Values estimated by a neural network for real and hypothetical materials (not first-principles results):

Compound; Method; Remark; Work of separation [J/m²]
P6/mmm LaGa2(10-12) on P-4m2 Ga2AsP(001) [zincblende (100)]; ML-r2SCAN+rVV10; this method failed a lab check; 1.99
magnesium telluride (101̄0) [P6₃mc]/copper indium diselenide (110) [I4̄2d]; ML-r2SCAN+rVV10; this method failed a lab check; 0.47
Ag₂BaGeS₄ (110) [I4̄2m]/Sr₂ZnN₂ (001) [I4/mmm]; ML-r2SCAN+rVV10; this method failed a lab check; 0.97
silicon ditelluride (101̄0) [P3̄m1]/gallium arsenide (110) [F4̄3m]; ML-r2SCAN+rVV10; this method failed a lab check; 0.56
chromium tribromide (0001) [R3̄]/CuPN₂ (100) [I4̄2d]; ML-r2SCAN+rVV10; this method failed a lab check; 0.30
niobium monoboride (010) [Cmcm]/nickel monosilicide (001) [Pnma]; ML-r2SCAN+rVV10; this method failed a lab check; 4.43
holmium (101̄0) [P6₃/mmc]/BaAl₂Te₄ (100) [P4/nbm], coincidence cell 2; ML-r2SCAN+rVV10; this method failed a lab check; 1.27
dihafnium sulfide (0001) [P6₃/mmc]/molybdenum ditelluride (0001) [P6₃/mmc]; ML-r2SCAN+rVV10; this method failed a lab check; 1.75